According to ML-DFT (r2SCAN), Bi₃Ag on an amorphous Al₂O₃ substrate (remark: a learned potential made the glass; this method failed a lab check) has an effective work function of 4.31 eV.

According to ML-DFT (r2SCAN), Pd in Co at 550 K has a free energy of segregation to grain boundaries of -0.31 eV.

At the ML-r2SCAN+rVV10 level, Pt₂GaSe₅F in No. 62 shows a hole mass of 1.15 m_e.

At the ML-r2SCAN with HSE06 band edges level, the HfGa₂/N-terminated diamond (110) contact (remark: this method failed a lab check) shows an electron barrier of 2.66 eV.

According to ML-DFT (r2SCAN), the Au/GaP (100) contact has an interface energy of 0.66 J/m².

According to ML-DFT (r2SCAN), the ScCo/InAlP₂ (001) contact has an interface energy of -0.43 J/m².

According to ML-DFT (r2SCAN), CsLiGa₂H₈ in No. 148 has a hole mass of 2.89 m_e.

According to ML-DFT (r2SCAN), the (001) surface of Ca3Cu2O5 in Immm (from the bulk band edges) has an ionization potential of 3.36 eV.

At the ML-r2SCAN+rVV10 level, RuAl (110) on BeAl₂O₄ (100) (remark: this method failed a lab check) shows a work of separation of 1.72 J/m².

According to ML-r2SCAN with HSE06's shift, amorphous Nb69Ti12Te11Zn8 oxide (remark: a learned potential made the glass; this method failed a lab check) has an estimated Tauc gap of 4.00 eV.

According to ML-DFT (r2SCAN), Sr₃B₄O in No. 166 has a resistivity at 300 K of 52 μΩ cm.

According to ML-hybrid DFT (HSE06), LaZnGaGe2 in P3m1 has an estimated band gap of 0.00 eV.

According to ML-r2SCAN+rVV10 with HSE06 band edges, Fddd Sc2Se3(001) on I-42d ZnGeP2(100) has a valence offset (film less substrate) of -0.18 eV.

At the ML-r2SCAN+rVV10 level, amorphous Ti₁₅.₉Zr₁₅.₂La₂.₇O₆₆.₂ (remark: a learned potential made the glass) shows a Young's modulus of 126 GPa.

At the ML-DFT (r2SCAN) level, amorphous Si₂₆.₇Mg₅.₅Pb₄.₄O₆₃.₄ (remark: a learned potential made the glass) shows a static dielectric constant of 6.08.

According to ML-DFT (r2SCAN), molybdenum dinitride in No. 36 has a resistivity at 300 K of 30.3 μΩ cm.

At the ML-DFT (r2SCAN) level, crystalline Zr₃WN₄ on an amorphous Al₂O₃ substrate (remark: a learned potential made the glass) shows a unrelaxed work of separation of 1.18 J/m².

At the ML-r2SCAN with HSE06 band edges level, the NbAl₃/InAlP₂ (001) contact (remark: this method failed a lab check) shows an electron barrier of 0.89 eV.

According to ML-DFT (r2SCAN), Fe₇Ge in No. 42 has a plasma frequency of 4.43 eV.

At the ML-r2SCAN with HSE06 band edges level, O vacancy in SiO2 in Pbcn (in the growth that favours it most) (remark: further charges may be stable) shows a formation energy with Fermi level in mid gap of 2.09 eV.

At the ML model of a dielectric-dependent hybrid + spin-orbit coupling level, the interface of Sr₀.₅Pb₀.₅Sn₀.₇₅Ti₀.₂₅O₃ with Ba₀.₅Sr₀.₅Hf₀.₂₅Ti₀.₇₅O₃, coherently strained to (001)-oriented NaNbO₃ (remark: this method failed a lab check) shows an electron barrier from the first layer into the second of -1.09 eV.

According to ML-HSE06 with spin-orbit coupling where it matters, averaged at 300 K, Mo₃Se₂S₂₀ in No. 1 has a mean hole mass in HSE06 of 4.3 mₑ.

According to ML-r2SCAN+rVV10 with HSE06 band edges, Sb (0001) on La₂SiO₅ (1̄01) has an electron barrier of 3.51 eV.

At the ML-r2SCAN+rVV10 level, Y6Ir5Te7 in Pccm shows a shear modulus of 39.0 GPa.